Machine-learning estimates, not calculations

Formula	Space group	System	Functional	Result
monoclinic HfO2	P21/c	Al on Hf's site next to a vacancy of Hf	estimated HSE06	pairing energy (Al_{Hf}[−] + Va_{Hf}[2−] ⇌ (Al_{Hf}–Va_{Hf})[3−], positive means attraction) 0.76 eV
diamond cubic Si	Fd-3m	complex formed by chlorine at an interstitial site and cobalt at an interstitial site	estimated HSE06	pairing energy (Cl_{i}[0] + Co_{i}[0] ⇌ (Cl_{i}–Co_{i})[0], positive means attraction) 0.93 eV
β-Si3N4	P6_3/m	complex formed by an aluminum dopant on a silicon site and an oxygen dopant on a nitrogen site	surrogate HSE06	pairing energy (Al_{Si}[−] + O_{N}[+] ⇌ (Al_{Si}–O_{N})[0], positive means attraction) 1.3 eV
ordered Hf0.5Zr0.5O2	Pc	complex formed by a germanium dopant on a hafnium site and a silicon dopant on an oxygen site, compositionally ordered alloy	ML-predicted HSE06	pairing energy (E_F = E_v + E_g/2, positive means attraction) 2.54 eV
zircon-type ZrSiO4	-	complex formed by a chlorine dopant on an oxygen site and a nitrogen dopant on an oxygen site	ML-HSE06	pairing energy (Cl_{O}[+] + N_{O}[4+] ⇌ (Cl_{O}–N_{O})[5+], positive means attraction) -0.94 eV
alpha-GaN	-	complex formed by a fluorine dopant on a nitrogen site and carbon at an interstitial site	ML-estimated HSE06	pairing energy (F_{N}[2+] + C_{i}[2+] ⇌ (F_{N}–C_{i})[4+], positive means attraction) -1.94 eV
3C-SiC	F-43m	O on C's site next to interstitial Na	ML-predicted HSE06	pairing energy (n-type limit, E_F = E_c, positive means attraction) 0.9 eV
rutile GeO2	-	germanium divacancy	ML-estimated HSE06	pairing energy (Va_{Ge}[2−] + Va_{Ge}[2−] ⇌ (Va_{Ge}–Va_{Ge})[4−], positive means attraction) 0.8 eV
monoclinic ZrO2	P2_1/c	complex formed by a barium dopant on a zirconium site and a carbon dopant on a zirconium site	ML-HSE06	pairing energy (Ba_{Zr}[0] + C_{Zr}[0] ⇌ (Ba_{Zr}–C_{Zr})[0], positive means attraction) 2.19 eV
InGaZnO4	P2/m	complex formed by antisite gallium on the zinc sublattice and a sulfur dopant on an oxygen site, compositionally ordered alloy	ML-HSE06	pairing energy (Ga_{Zn}[+] + S_{O}[4+] ⇌ (Ga_{Zn}–S_{O})[5+], positive means attraction) -1.98 eV
diamond-cubic Ge	Fd-3m	Al on Ge's site next to interstitial Fe	ML-estimated HSE06	pairing energy (p-type limit, E_F = E_v, positive means attraction) 0.59 eV
α-Al2O3	R-3c	Be on Al's site next to Si on Al's site	ML-predicted HSE06	pairing energy (Be_{Al}[+] + Si_{Al}[+] ⇌ (Be_{Al}–Si_{Al})[2+], positive means attraction) -0.08 eV
zinc-blende GaAs	-	complex formed by a boron dopant on a gallium site and fluorine at an interstitial site	surrogate HSE06	pairing energy (B_{Ga}[0] + F_{i}[+] ⇌ (B_{Ga}–F_{i})[+], positive means attraction) 0.27 eV
zinc-blende CdTe	-	complex formed by a carbon dopant on a cadmium site and a vacant tellurium site	ML-HSE06	pairing energy (p-type limit, E_F = E_v, positive means attraction) -1.13 eV
BN	F-43m	Sn on B's site next to Ta on B's site	ML-estimated HSE06	pairing energy (neutral defects, positive means attraction) 1.55 eV
zinc-blende GaP	F-43m	C on Ga's site next to Y on Ga's site	ML-predicted HSE06	pairing energy (neutral defects, positive means attraction) 0.55 eV